Rh (110)/CaCN2 (01-12) was studied in ML-r²SCAN+rVV10 (remark: this method failed a lab check), where its interface separation energy equals 1.37 J m-2.
Within ML-r²SCAN+rVV10, hexagonal CdS (10-10)/TaIr3 (100) (remark: this method failed a lab check) is found to have an interface separation energy of 2.55 J m-2.
Within ML-r²SCAN+rVV10, Ru (10-10)/Rh2O3 (100) (remark: this method failed a lab check) is found to have an interface separation energy of 3.39 J m-2.
Within ML-r²SCAN+rVV10, PbSe (100)/orthorhombic perovskite BaTiO3 (010) (remark: this method failed a lab check) is found to have an interface separation energy of 0.56 J m-2.
In (101)/InP (111)B was studied in ML-r²SCAN+rVV10 (remark: this method failed a lab check), where its interface separation energy equals 1.23 J m-2.
Within ML-r²SCAN+rVV10, Sr3Sn2O7 (100)/SiC (111)A [F-43m], coincidence cell 4 (remark: this method failed a lab check) is found to have an interface separation energy of 2.38 J m-2.
InBi (102)/Bi (01-12), coincidence cell 3 was studied in ML-r²SCAN+rVV10 (remark: this method failed a lab check), where its interface separation energy equals 0.59 J m-2.
Within ML-r²SCAN+rVV10, Nb3Te4 (10-10)/YN (100) (remark: this method failed a lab check) is found to have an interface separation energy of 1.22 J m-2.
Within ML-r²SCAN+rVV10, Al (100)/ScAlN2 (010) [wurtzite (10-10)] (remark: this method failed a lab check) is found to have an interface separation energy of 1.99 J m-2.
Within ML-r²SCAN+rVV10, Fm-3m Au(110) on P-31c Ti3O(0001) (remark: this method failed a lab check) is found to have an interface separation energy of 4.37 J m-2.
Rh (111)/Ba3As14 (010), coincidence cell 2 was studied in ML-r²SCAN+rVV10 (remark: this method failed a lab check), where its interface separation energy equals 2.52 J m-2.
ZrMo2O8 (001)/K2Te (110) was studied in ML-r²SCAN+rVV10 (remark: this method failed a lab check), where its interface separation energy equals 0.62 J m-2.
Within ML-r²SCAN+rVV10, Pnma SrCaGe(100) on P-62m Pd2Si(0001), fit 2 (remark: this method failed a lab check) is found to have an interface separation energy of 2.06 J m-2.
Within ML-r²SCAN+rVV10, WB (001)/Cu (110), coincidence cell 2 (remark: this method failed a lab check) is found to have an interface separation energy of 3.51 J m-2.
In (110)/Li2S (110) was studied in ML-r²SCAN+rVV10 (remark: this method failed a lab check), where its interface separation energy equals 0.43 J m-2.
Within ML-r²SCAN+rVV10, Im-3m Na(110) on I-4 Hg2GeSe4(001) (remark: this method failed a lab check) is found to have an interface separation energy of 1.39 J m-2.
Os (0001)/ZnO (11-20) was studied in ML-r²SCAN+rVV10 (remark: this method failed a lab check), where its interface separation energy equals 2.02 J m-2.
Ba4Sb2O (001)/NaBiO3 (0001) was studied in ML-r²SCAN+rVV10 (remark: this method failed a lab check), where its interface separation energy equals 1.50 J m-2.
Within ML-r²SCAN+rVV10, PbI2 (0001) [4H polytype]/Si (100) (remark: this method failed a lab check) is found to have an interface separation energy of 0.34 J m-2.
NbTe2 (20-1)/Al (111) was studied in ML-r²SCAN+rVV10 (remark: this method failed a lab check), where its interface separation energy equals 0.74 J m-2.
Within ML-r²SCAN+rVV10, Ga2AsP (100) [zincblende (110)]/AlAs (110) (remark: this method failed a lab check) is found to have an interface separation energy of 2.03 J m-2.
cubic ZnS (111)A/cubic ZnS (110) was studied in ML-r²SCAN+rVV10 (remark: this method failed a lab check), where its interface separation energy equals 0.78 J m-2.
Nd2O2S (0001)/CuGaS2 (110) was studied in ML-r²SCAN+rVV10 (remark: this method failed a lab check), where its interface separation energy equals 0.83 J m-2.
Within ML-r²SCAN+rVV10, orthorhombic SrZrO3 (001)/cubic ZrO2 (111) (remark: this method failed a lab check) is found to have an interface separation energy of 1.99 J m-2.
Within ML-r²SCAN+rVV10, Pd3S (001)/Tm2O2S (0001) (remark: this method failed a lab check) is found to have an interface separation energy of 1.14 J m-2.
Within ML-r²SCAN+rVV10, Cmcm ZrSi2(021) on R-3m AgScO2(01-12) (remark: this method failed a lab check) is found to have an interface separation energy of 1.55 J m-2.
Pt (111)/GaS (0001) was studied in ML-r²SCAN+rVV10 (remark: this method failed a lab check), where its interface separation energy equals 0.80 J m-2.
Within ML-r²SCAN+rVV10, Ti2GaC (0001)/Sc3InN (100) (remark: this method failed a lab check) is found to have an interface separation energy of 3.20 J m-2.
PdF4 (100)/cubic ZrO2 (111) was studied in ML-r²SCAN+rVV10 (remark: this method failed a lab check), where its interface separation energy equals 1.25 J m-2.
Ti3Al (10-10)/Mg (0001) was studied in ML-r²SCAN+rVV10 (remark: this method failed a lab check), where its interface separation energy equals 2.27 J m-2.
BeO (10-10)/SnO2 (100) was studied in ML-r²SCAN+rVV10 (remark: this method failed a lab check), where its interface separation energy equals 1.04 J m-2.
SrHBr (001)/Si (100), coincidence cell 2 was studied in ML-r²SCAN+rVV10 (remark: this method failed a lab check), where its interface separation energy equals 0.31 J m-2.